Task: estimate the ML-RPBE result for the (30-32) surface of CsRbTe [P-62m].
Answer: E_ads(H) from RPBE 0.89 eV

Task: estimate the ML-RPBE result for the TiHg2Sn (212) surface [P4/mmm, #123].
Answer: E_ads(O) from RPBE -1.32 eV

Q: What does an ML model of the study of adsorption in HSE06 (starting from r2SCAN's structures) give for the (0001) surface of YI (yttrium monoiodide) [R-3m, #166]?
A: The E_ads of H2O (HSE06) is -0.40 eV.

Task: estimate the ML model of the study of adsorption in HSE06+D4 (starting from r2SCAN's structures) result for the LaOS (116) surface [I4/mmm, #139].
Answer: energy of adsorption of CO from the D4-corrected HSE06 hybrid functional -0.54 eV

Task: estimate the ML-r²SCAN result for the (110) surface of TaPt2Sb [Fm-3m].
Answer: ΔE_CO* (r2SCAN) -1.52 eV

Q: What does ML-RPBE give for the (110) surface of NiGe2Sc6 [I4/mmm]?
A: The CH3 adsorption energy (RPBE) is -0.09 eV.

Task: estimate the ML model of the study of adsorption in HSE06 (starting from r2SCAN+rVV10's structures) result for the (110) surface of CuGa2O4 [Imma].
Answer: HSE06-calculated oxygen adsorption energy ΔE_O 3.07 eV

Q: What does an ML model of the study of adsorption in HSE06 (starting from r2SCAN's structures) give for the K2LaSbTe4 (001) surface [P2/m, #10]?
A: The HSE06-calculated hydrogen adsorption energy ΔE_H is 1.19 eV.

Task: estimate the ML-r²SCAN result for the (001) surface of Cr4Al3Si [P4/mmm].
Answer: E_ad of H using r²SCAN -0.53 eV

Task: estimate the ML-BEEF-vdW, on RPBE's structures result for the Fe4Pd3 (11-20) surface [R-3m, #166].
Answer: ΔE_ads of S* (DFT, BEEF-vdW) -2.05 eV

Q: What does an ML model of the study of adsorption in HSE06+D4 (starting from r2SCAN's structures) give for the (111) surface of LiIrAl2 [Fm-3m]?
A: The E_ads(N) from HSE06+D4 is -0.35 eV.

Task: estimate the ML model of the study of adsorption in HSE06+D4 (starting from r2SCAN's structures) result for the Hf4Fe3Ru (100) surface [P4/mmm, #123].
Answer: E_ads(S) from HSE06+D4 -3.69 eV

Q: What does ML-RPBE give for the (331) surface of TiC (titanium carbide) [Fm-3m, #225]?
A: The E_ads(S) from RPBE is -1.70 eV.

Q: What does ML-r²SCAN give for the Mg4MnPCu6 (132) surface [C2/m, #12]?
A: The E_ad of Cl using r²SCAN is -2.04 eV.

Q: What does an ML model of the study of adsorption in HSE06 (starting from r2SCAN's structures) give for the Al10Si2O19 (100) surface [Cmc21, #36]?
A: The E_ads of OH (HSE06) is 0.94 eV.

Task: estimate the ML-RPBE result for the Y2MgS3 (10-12) surface [P-3m1, #164].
Answer: E_ads(N) from RPBE 0.44 eV